To the reader: each result here is what a machine-learned model estimates the named functional would give, not a calculation or measurement. Some random noise has been added.

The value we adopt for the surrogate DFT-r2SCAN segregation energy (best interface site versus semiconductor bulk, negative values favour pile-up) of Cr at an interstitial site at the plane of contact between RhGe (MnP type) and Ge(100) (remark: an idealized interface) is -2.5 eV.
Estimated interface segregation energy (referenced to the dopant inside the semiconductor, negative if the best interface site attracts it) for the Ta_i defect at the W (bcc)/SiGe(110) interface (remark: an idealized interface) (surrogate DFT-r2SCAN): -3.26 eV.
Note that the surrogate DFT-r2SCAN best-site segregation energy (interface minus semiconductor interior) for the Hf_i defect in the interfacial region of a-TiO2/Ge(100) (remark: an idealized interface; a learned potential made the glass) is about -5.4 eV.
We consider the Au2Ga/Si(100) interface with one S atom in an interstitial position (remark: an idealized interface), for which the surrogate DFT-r2SCAN interfacial segregation energy (energy at the preferred interface site, taking the semiconductor interior as zero) is -2.1 eV.
The surrogate DFT-r2SCAN result for the bulk-to-interface transfer energy (dopant energy at the best interface site minus that in the semiconductor) of P on a host lattice site at the interface between a-TiZrO4 and Ge(100) (remark: an idealized interface; a learned potential made the glass) is -0.94 eV.
Method: surrogate DFT-r2SCAN; property: energy of segregation (dopant at the optimal interface site minus dopant in the semiconductor); structure: P on the Si sublattice placed at the TiNi2Ga-on-Si(111) interface (remark: an idealized interface); value: -0.1 eV.
Within surrogate DFT-r2SCAN, the segregation energy per atom (most stable interface position minus a position inside the semiconductor) for the a-In0.8Nb0.2O1.7/Si(100) interface with the Bi-on-Si substitution (remark: an idealized interface; a learned potential made the glass) comes to -0.6 eV.
For a system consisting of the Ru/Si(110) interface with a single Mg atom replacing Si (remark: an idealized interface), the surrogate DFT-r2SCAN interfacial segregation energy is -3.22 eV.
Modelling Sn at a site normally held by Si placed at the ZrSi2 (C49)-on-Si(110) interface (remark: an idealized interface) with surrogate DFT-r2SCAN, one finds that the segregation energy (final minus initial energy as the dopant leaves the semiconductor interior for the best interface site) is -0.56 eV.
Surrogate DFT-r2SCAN predicts the segregation energy per dopant atom for interstitial F at the a-Tb2O3/Si(100) interface (remark: an idealized interface; a learned potential made the glass) to be about -3.4 eV.
[surrogate DFT-r2SCAN] The interfacial segregation energy (energy at the preferred interface site, taking the semiconductor interior as zero) for an interface between LaCu2 and Si(100) containing one Mg atom in place of a host Si atom (remark: an idealized interface) is -3.68 eV.
